Estimated by a model fitted to DFT

- Co (0001) deposited on Na2O (110) (antifluorite structure): surrogate r2SCAN+rVV10 (remark: this method failed a lab check: a work of adhesion's change between two substrates) interfacial work of separation 1.22 J/m^2
- InSb (110) deposited on RuSi (100): surrogate r2SCAN+rVV10 interfacial work of separation 1.67 J/m^2
- Os (10-10) deposited on NdCd (100): surrogate r2SCAN+rVV10 interfacial work of separation 3.96 J/m^2
- CoAl(110) on ZnAl2O4(001) (spinel structure): surrogate r2SCAN+rVV10 (remark: this method failed a lab check: a work of adhesion's change between two substrates) interfacial work of separation 1.28 J/m^2
- HgPo (110) deposited on CuScS2 (11-20): surrogate r2SCAN+rVV10 (remark: this method failed a lab check: work of separation) interfacial work of separation 0.67 J/m^2
- MgAg (110) deposited on TaAs2 (20-1): surrogate r2SCAN+rVV10 interfacial work of separation 2.01 J/m^2
- PdSi (011) deposited on Co2Si (101): surrogate r2SCAN+rVV10 interfacial work of separation 3.62 J/m^2
- FeNi3 (111) deposited on Li2O (111): surrogate r2SCAN+rVV10 (remark: this method failed a lab check: work of separation) interfacial work of separation 0.68 J/m^2
- AlF3 (10-14) deposited on Ge (110): surrogate r2SCAN+rVV10 interfacial work of separation 0.5 J/m^2
- Ta3AlC2 (0001) deposited on TiSe2 (0001): surrogate r2SCAN+rVV10 interfacial work of separation 2.2 J/m^2
- Ce (111) deposited on LaScO3 (001) (orthorhombic perovskite structure): surrogate r2SCAN+rVV10 (remark: this method failed a lab check: a work of adhesion's change between two substrates) interfacial work of separation 1.71 J/m^2
- I23 Bi12GeO20(110) on Fm-3m LiF(100): surrogate r2SCAN+rVV10 interfacial work of separation 0.33 J/m^2
- Rh (111) deposited on Ta (110): surrogate r2SCAN+rVV10 interfacial work of separation 6.02 J/m^2
- Hf (0001) deposited on orthorhombic BaTiO3 (100): surrogate r2SCAN+rVV10 (remark: this method failed a lab check: work of separation) interfacial work of separation 3.06 J/m^2
- TaGe2 (0001) deposited on Au (100): surrogate r2SCAN+rVV10 interfacial work of separation 2.55 J/m^2
- BaCu2O2 (001) deposited on Ba2NF (10-14): surrogate r2SCAN+rVV10 interfacial work of separation 1.47 J/m^2
- W5Si3 (101) deposited on FeSe2 (010): surrogate r2SCAN+rVV10 (remark: this method failed a lab check: work of separation) interfacial work of separation 2.23 J/m^2
- Rh (001) deposited on AlF3 (01−12) (rhombohedral trifluoride structure): surrogate r2SCAN+rVV10 (remark: this method failed a lab check: a work of adhesion's change between two substrates) interfacial work of separation 0.45 J/m^2
- Nb2AlC (0001) deposited on RuAl (111): surrogate r2SCAN+rVV10 interfacial work of separation 5.34 J/m^2
- TmMg (110) deposited on ZrB12 (100): surrogate r2SCAN+rVV10 interfacial work of separation 3.69 J/m^2
- Os (10-11) deposited on Sr2Ru3O10 (100): surrogate r2SCAN+rVV10 interfacial work of separation 2.32 J/m^2
- Pm-3m ZrIr3(100) on P4/mmm MnIr(101): surrogate r2SCAN+rVV10 interfacial work of separation 5.22 J/m^2
- LiTl (100) deposited on BaSnF6 (10-10): surrogate r2SCAN+rVV10 (remark: this method failed a lab check: work of separation) interfacial work of separation 1.3 J/m^2
- HfB2 (10-11) deposited on NbIr (110): surrogate r2SCAN+rVV10 interfacial work of separation 4.67 J/m^2
- NbIr (110) deposited on ZnCl2 (100): surrogate r2SCAN+rVV10 (remark: this method failed a lab check: work of separation) interfacial work of separation 1.48 J/m^2
- IrSi (011) deposited on Ta4N5 (100): surrogate r2SCAN+rVV10 interfacial work of separation 2.27 J/m^2
- TiTc (100) deposited on TaMoN (001): surrogate r2SCAN+rVV10 interfacial work of separation 4.93 J/m^2
- Sc (0001) deposited on Ta-terminated Ta2AlC (0001) (211 MAX structure): surrogate r2SCAN+rVV10 (remark: this method has passed no lab check, and failed one on pairs that react) interfacial work of separation 3.75 J/m^2
- PtGe2 (110) deposited on NbAs (101): surrogate r2SCAN+rVV10 interfacial work of separation 2.02 J/m^2
- P41212 TeO2(110) on P-3m1 Nd2O2S(0001): surrogate r2SCAN+rVV10 interfacial work of separation 0.89 J/m^2
- Se (10-10) deposited on AlF3 (0001): surrogate r2SCAN+rVV10 interfacial work of separation 0.21 J/m^2
- Ru4Si3 (010) deposited on InF3 (01-12): surrogate r2SCAN+rVV10 (remark: this method failed a lab check: work of separation) interfacial work of separation 1 J/m^2